Estimates, from a fitted model

Columns: ML-estimated bulk modulus [gigapascals]; ML-estimated enthalpy of formation ΔH_f [eV/atom]; ML-estimated Debye temperature [kelvins]
samarium digermanate 139 -2.91 439
SrBF<sub>5</sub> (#31) 47.4 -3.68 355
Fe<sub>0.89</sub>Ni<sub>0.11</sub> 146 -0.01 422
Ag3As 86 0.03 195
Bi<sub>2</sub>Zr<sub>4</sub>As 105 -0.81 245
SnS<sub>0.97</sub>Se<sub>0.03</sub> 34.7 -0.52 222
TiGeO<sub>4</sub> 215 -2.60 675
ordered Ge<sub>0.5</sub>Si<sub>0.5</sub>O<sub>2</sub> 45.4 -2.56 458
Er6Zr7SiO25 181 -3.81 519
K<sub>0.8</sub>Cs<sub>7.2</sub>PtO<sub>6</sub> 28.2 -1.33 150
dithallium triselenide 22.2 -0.23 125
thallous nitrite 22.9 -0.39 159
Ir3C 353 -0.01 343
rubidium magnesium hydride 32.0 -0.35 416
MnGe<sub>2</sub> 93 -0.07 390
MgLaC₂ (Cc, No. 9) 87 -0.24 396
Fe<sub>7</sub>Te<sub>8</sub> 33.0 -0.13 195
K<sub>1.4</sub>Na<sub>0.6</sub>MgC<sub>2</sub>O<sub>6</sub> 56 -2.14 462
Mg2ScSi2Ir5 216 -0.81 358
Ir<sub>0.26</sub>Co<sub>0.74</sub>O<sub>2</sub> 193 -1.05 498
Fe<sub>0.28</sub>Mn<sub>0.72</sub> 119 -0.05 424